Estimates, from a fitted model

Columns: ML-estimated band gap energy [eV]; ML-estimated Debye temperature [K]; ML-estimated bulk modulus B [GPa]; ML-estimated thermal conductivity k [W/(m K)]
KLi2P, 1.87 392 23.7 3.62
Sr0.98Pb0.02MnGe2O6 (No. 15), 3.31 404 94 2.92
HgZrO3, 3.36 329 160 3.11
Cr0.85Fe0.15O2, 0.71 567 154 5.6
Fe0.8Zn0.2N, 0.65 476 165 20.0
Ag3AsS2.7O0.3, 2.05 142 29.8 0.278
Pr3PtO7, 2.04 359 155 2.32
LiSnAsS4, 2.09 228 22.7 1.13
AlTlTe2, 1.27 153 23.0 0.61
Y2Ge2Te5, 0.59 199 36.9 0.91
OsH13O6, 4.56 335 22.7 2.08
CsCd0.98Tm0.02F1.5Br1.5 (No. 221), 4.56 208 40.4 1.16
Nb2V3Cr5O20, 2.38 549 107 4.21
Fe2CoPd2Rh2S10, 0.42 332 93 3.77
Bi1.84Ir0.16O3, 2.36 229 60 1.15
Gd3.4In0.6TiSe4O4, 0.52 275 82 1.21